Estimates, from a fitted model

# ML-estimated band gap E_g [eV]; ML-estimated volume per atom [Å³]; ML-estimated highest optical phonon frequency [THz]; ML-estimated hardness H [GPa]; ML-estimated Debye temperature [K]
Co₀.₅Zn₀.₅Br₂ 3.67 27.9 7.96 1.06 153
Li₀.₅Zn₀.₅Ge₁.₆₇Ga₀.₃₃N₃ 3.38 11.51 25.6 13.9 585
Se5H3Te 1.85 20.9 44.5 1.00 164
Al₀.₆Ga₀.₄Sb 1.31 28.8 9.95 4.03 284
monoclinic Mg₂GeSiN₄ [P2₁, #4] 4.66 11.14 27.6 14.1 763
K2Hg3Ge2O8 2.97 16.28 24.4 2.98 216
Ba2As3O9 [P21] 4.75 15.50 28.3 3.93 338
Cs₃Sb₀.₄₂Bi₁.₅₈Cl₉ 2.94 33.4 9.11 0.69 144
K₀.₉Rb₀.₁NbSe₂O₇ 3.97 15.69 27.9 2.84 299
Mg0.4Ni1.6BeH6 2.75 7.00 61.6 3.61 531
Ag₂SrGeSe₄ 1.38 25.3 8.24 1.50 176
KAl₀.₁₄Te₁.₈₆O₆ 1.82 14.50 25.2 5.1 363
Na0.25Li0.75ScTe2 1.21 26.4 8.75 1.75 227
Bi5O7F 2.93 16.75 19.1 2.95 218
AgMnTaCs₂Se₅ 1.80 30.8 8.32 1.56 138
Ag₂CsTeO₆ 1.65 16.44 22.0 3.78 229
MnC₂O₂N₂ 4.59 13.02 64.7 2.73 344
Hf0.9Nb0.1S2 1.51 22.0 10.4 2.59 232
AgAl0.93Fe0.07Se2 2.44 24.1 10.7 2.01 209
K2In2GeO6 3.59 15.41 23.9 4.94 344
Al₂Ti₂Ba₃GeSe₁₂ 1.34 27.4 12.7 2.82 212
Cu₂BaSn₀.₈₅As₀.₁₅S₄ 2.02 23.0 11.4 2.70 273
cubic Cs₁.₉₅Tl₀.₀₅ZrBr₆ [Fm3̄m, #225] 3.49 35.8 6.83 0.75 127
Ca₄Sb₃Se₈F 1.22 25.4 7.82 1.34 221
Er3K3P4S16 2.98 24.5 17.2 2.09 228
Pb₀.₆Sr₀.₄Se 1.35 29.6 4.21 1.08 194
orthorhombic LaErSe₃ [Pnma, #62] 1.57 26.6 6.30 2.28 229
Sm₂Li₂Na₂O₅ 4.88 12.82 18.4 4.96 449
Y₄Si₃Se₆O₆ 2.96 19.92 27.3 4.85 284
Ho₀.₀₁Er₀.₉₉TlTe₂ 0.97 33.2 4.19 1.34 156
Bi₂Ba₂S₃O₂ 1.75 24.6 17.1 1.99 206
CsTb₉Cd₄S₁₈ 2.38 25.5 10.1 3.12 237